Br2 Cl4 Os1 Tl2 (space group C2/m)
functional: ML-HSE06
estimated direct band gap: 1.53 eV

Zr2VZn2Ni4O12 (space group C2/c)
functional: ML-r2SCAN+U
estimated direct band gap: 1.19 eV

calcium tin selenide CaSn4Se6 (space group P1)
functional: ML-HSE06
estimated direct band gap: 1.12 eV

potassium lithium indium sulfide KLiIn2S4 (space group C2/c)
functional: ML-HSE06
estimated direct band gap: 3.04 eV

RbKMn2O4 (space group Amm2)
functional: ML-r2SCAN
estimated direct band gap: 2.35 eV

barium cerium tantalum oxide Ba2CeTaO6 (space group P21)
functional: ML-HSE06
estimated direct band gap: 2.84 eV

Ba5 Cl4 F17 O6 Rh3 (space group P21)
functional: ML-r2SCAN
estimated direct band gap: 0.85 eV

Cl3 Fr4 H1 (space group Cmmm)
functional: ML-r2SCAN+rVV10
estimated direct band gap: 3.41 eV

Ba1 Cu3 La1 Sb4 Th1 (space group P1)
functional: ML-HSE06
estimated direct band gap: 0.56 eV

NaCl (table salt) (space group Cmcm)
functional: ML-HSE06+D3
estimated direct band gap: 6.45 eV

rubidium lithium thorium sulfide RbLiThS3 (space group Cmcm)
functional: ML-r2SCAN+rVV10
estimated direct band gap: 3.31 eV

F1 O4 Os1 Rb1 (space group Cm)
functional: ML-r2SCAN+rVV10
estimated direct band gap: 2.93 eV

La1 Mn1 O6 Sb1 Sr1 (space group P21)
functional: ML-r2SCAN+U
estimated direct band gap: 2.41 eV

Cu1 O3 P1 (space group Pnna)
functional: ML-HSE06
estimated direct band gap: 3.71 eV

potassium titanium selenide K2TiSe3 (space group C2/c)
functional: ML-r2SCAN+rVV10
estimated direct band gap: 1.06 eV

Cu3 F7 Fe1 O1 (space group R-3)
functional: ML-r2SCAN+rVV10
estimated direct band gap: 1.08 eV